In place of calculations or measurements, all entries below give a machine-learned model's estimate of what the named method would yield. Some random noise has been added.

For the Cu–Mo complex (Cu_i–Mo_i) in ZnTe (F-43m), the binding energy (positive if they attract) (between neutral defects) at the surrogate HSE level of theory is 0.5 eV.
Method: surrogate HSE; property: complex binding energy (neutral defects, > 0 is attractive); structure: a complex of substitutional bromine on the sulfur site and a sulfur self-interstitial (Br$_\text{S}$–S$_\text{i}$) in 2H-tungsten disulfide (P6$_3$/mmc); value: 0.33 eV.
Checked the surrogate HSE pair binding energy (positive if bound) for neutral pair from neutral constituents for Sn on Ce's site next to interstitial Cu in ceria (CeO2) (Fm-3m) and got 1.0 eV.
The predicted E$_{b}$ (energy cost of separating the pair) for neutral pair from neutral constituents for a Hf–Hf defect pair ($\mathrm{Hf_{i}}$–$\mathrm{Hf_{i}}$) in θ-alumina, using surrogate HSE, is 0.4 eV.
The pair binding energy (energy of the isolated neutral defects minus that of the neutral pair) for a single Br atom replacing Se and an extra Fe atom on the monolayer on neighbouring sites in molybdenum diselenide monolayer, according to surrogate HSE, is 1.6 eV.
Within surrogate HSE, the binding energy (positive if they attract) (between neutral defects) for Ba on B's site next to interstitial Cu in cubic BAs (F-43m) comes to about 1.82 eV.
For the binding energy (neutral pair from neutral constituents, energy cost of separating the pair) for a nearest-neighbor Cr(Al)–P(As) pair in zinc blende aluminum arsenide (F-43m, no. 216), the surrogate HSE value is 0.9 eV.
What does surrogate HSE give for the binding energy of a pair of adjacent defects in molybdenum diselenide monolayer comprising an adsorbed Pt atom and Sb on the Se sublattice (remark: all defects neutral)? about 1.9 eV.
Modelling interstitial tantalum neighboring zirconium replacing gallium in GaSb-I with surrogate HSE, one finds that the binding energy Eb for neutral defects (energy released on pairing) is 1.15 eV.
